Machine-learning estimates, not calculations

Task: estimate the ML-estimated r²SCAN+rVV10 result for face-centered cubic Ni(100)/cubic LaTe(100).
Answer: interface separation energy 2.4 J/m^2